A fitted model's guesses for real and hypothetical materials:

Compound & Space group & Method & R at λ = 633 nm [%] \\
\hline
Sc4AsCo3 & Pmmm & ML-r2SCAN meta-GGA & 45.6 \\
Sr6Ag5Au & Cmmm & ML-r2SCAN meta-GGA & 38.2 \\
Ti2Rh3Al2 & R-3m & ML-r2SCAN meta-GGA & 49.5 \\
Cu3IrRh3 & P2/m & ML-r2SCAN meta-GGA & 74.9 \\
Hf4Pt2Mn & R-3m & ML-r2SCAN meta-GGA & 49.0 \\
Sr4Sc2TiNi5Bi2 & Imm2 & ML-r2SCAN meta-GGA & 47.8 \\
Mo2ISeS2 & P3m1 & ML-r²SCAN+rVV10 & 38.1 \\
Y2Zn2Ga4Ni3 & P3 & ML-r2SCAN meta-GGA & 54.0 \\
Ti5Nb2Ru2 & C2/m & ML-r2SCAN meta-GGA & 59.2 \\
Ba5MgGa2 & I4/mcm & ML-r2SCAN meta-GGA & 55.4 \\
ScZrSn6 & P4/mmm & ML-r2SCAN meta-GGA & 67.2 \\
O2Pd4InAs3 & P-4m2 & ML-r2SCAN meta-GGA & 48.2 \\
Y3MgSn2 & P-62m & ML-r2SCAN meta-GGA & 47.7 \\
NbWC14 & P4/mmm & ML-r2SCAN meta-GGA & 36.8 \\
ZrZn2Au & Cmcm & ML-r2SCAN meta-GGA & 55.5 \\
Zr3MnNi4 & R-3m & ML-r2SCAN meta-GGA & 47.9 \\